Crystal & Symmetry & System & Method & Remark & Result \\
\hline
KNaFe3CuMo2O10 & P-1 & - & ML-r2SCAN+U & - & formation energy -1.74 eV atom⁻¹ \\
La3TmO4Br4 & Amm2 & - & ML-r2SCAN & 4f levels left out & predicted bandgap energy 4.54 eV \\
Ba2AsBr & R-3m & - & ML-r2SCAN+rVV10 & - & me* 0.45 m_e \\
ordered LiCaSb0.5As0.5 & P1 & calculated at 300 K & ML-r2SCAN+rVV10 & - & phonon thermal conductivity of the isotopically pure crystal 2.77 W/m·K \\
In0.5Ga0.5P/Al0.25Ga0.75P0.6875Sb0.3125 interface, (001) orientation, at the in-plane lattice constant of GaAs & - & - & ML-HSE06+SOC & this method failed a lab check & valence-band offset (first layer minus the second layer) -0.54 eV \\
Cu3Au(111) on MgF2(101) (rutile structure) & - & - & ML-r2SCAN+rVV10 with HSE06 band edges & - & φBn 3.47 eV \\
AgUTe3 & P-31c & - & ML-r2SCAN & - & predicted bandgap energy 0.11 eV \\
chalcopyrite MgSnSb2 & - & lithium replacing magnesium & ML-HSE06 & further charges may be stable & acceptor ionization energy (0/−) 0.01 eV \\